These calculated values have been blurred a little, so none is exact

formula, space group, case, functional, remark, result
wurtzite OZn, P63mc, F-F pair (F_O–F_O), approximate hybrid DFT (HSE06), -, Eb for neutral defects (energy cost of separating the pair) -0.48 eV
zinc-blende CdTe, -, P-vacancy pair (P_Te–Va_Te), approximate hybrid DFT (HSE06), the host may rearrange around P_Te(+1), Eb for Fermi level at the valence band maximum (energy cost of separating the pair) -0.23 eV
monoclinic HfO2, P21/c, Sc-F pair (Sc_Hf–F_i), approximate hybrid DFT (HSE06), Sc_Hf–F_i(0) can rearrange into a lower defect; the host may rearrange around Sc_Hf–F_i(0); Sc_Hf–F_i can rearrange into a lower defect; the host may rearrange around F_i(0); F_i can rearrange into a lower defect, Eb for neutral defects (energy cost of separating the pair) 0.26 eV
α-Al2O3, R-3c, Ge on Al's site next to a vacancy of Al, approximate hybrid DFT (HSE06), Ge_Al–v_Al(+2) can rearrange into a lower defect; the host may rearrange around Ge_Al–v_Al(+2); Ge_Al–v_Al can rearrange into a lower defect; the host may rearrange around v_Al(+1); v_Al can rearrange into a lower defect, Eb for (Ge_Al-Va_Al)•• from Ge_Al• + Va_Al• (energy cost of separating the pair) 0.2 eV
4H-CSi, P63mc, Ga-S pair (Ga_Si–S_C), approximate hybrid DFT (HSE06), -, Eb for (Ga_Si-S_C)• from Ga_Si′ + S_C•• (energy cost of separating the pair) 1.39 eV
ZnTe, F-43m, P on Te's site next to a vacancy of Zn, approximate hybrid DFT (HSE06), P_Te–v_Zn can rearrange into a lower defect, Eb for Fermi level in the middle of the gap (energy cost of separating the pair) -0.78 eV
wurtzite AlN, -, Hf-Li pair (Hf_Al–Li_Al), approximate hybrid DFT (HSE06), -, Eb for (Hf_Al-Li_Al)′ from Hf_Al• + Li_Al′′ (energy cost of separating the pair) 1.42 eV
diamond cubic Si, Fd-3m, Au-Si pair (Au_Si–Si_i), approximate hybrid DFT (HSE06), -, Eb for (Au_Si-Si_i)′ from Au_Si′ + Si_i× (energy cost of separating the pair) 2.28 eV